Estimates, from a fitted model

Each compound, then its ML-estimated characteristic Debye temperature [K]
Rb2Nd2Au2O7 | 271
Nb4Pd0.2Si0.2Ge0.8Sb2 | 318
Y3Au4Ge4 | 258
Fe2Ni2Sn | 309
CeNi2P2 | 376
Au2.7Te0.3W | 180
W0.12Ta2.88VSm6 | 168
Ca2MnNi2As2O2 | 280
Sr2V2As2OF2 (I4/mmm) | 294
EuSi2Fe2 | 365
BaNi2Sb2 | 207
Pd5PHg | 250
Ni7Pd2 | 393
BaAg0.5Cu0.5Bi | 185
LuTl8PPt4 | 151
Os6Nb6N | 343
CeCo2Si9 | 556
Sn0.7Pb0.3F2 | 168
TaReGe | 303
CeNi1.712As1.9Sb0.1 | 297
MgSb | 248
TiIr2 | 344
ZrCoGe3 | 364
Ti0.98Ge0.02As1.58Se0.39 | 398